{"compound": "triclinic Bi10 In1 Yb7", "space_group": "No. 1", "method": "ML-r2SCAN", "resistivity ρ at 300 K [micro-ohm cm]": 84}
{"compound": "tetragonal Al28 Au1 Ba8 Pt3", "space_group": "No. 115", "method": "ML-r2SCAN", "resistivity ρ at 300 K [micro-ohm cm]": 51}
{"compound": "cubic Mg1 Y1 Zn2", "space_group": "No. 225", "method": "ML-r2SCAN", "resistivity ρ at 300 K [micro-ohm cm]": 11}
{"compound": "Sc4Zn12In3GaFe4", "space_group": "P6/mmm", "method": "ML-PBEsol + SOC", "resistivity ρ at 300 K [micro-ohm cm]": 77}
{"compound": "hexagonal N1 Zr1", "space_group": "No. 189", "method": "ML-PBEsol + SOC", "resistivity ρ at 300 K [micro-ohm cm]": 21}
{"compound": "cubic Ag1 Au2 Sc1", "space_group": "No. 225", "method": "ML-r2SCAN", "resistivity ρ at 300 K [micro-ohm cm]": 14}
{"compound": "tetragonal Cu2 Ge1 Ni6 Pt4 Sn3", "space_group": "No. 129", "method": "ML-r2SCAN", "resistivity ρ at 300 K [micro-ohm cm]": 16}
{"compound": "tetragonal C2 Hf1 Sc1", "space_group": "No. 123", "method": "ML-PBEsol", "resistivity ρ at 300 K [micro-ohm cm]": 8}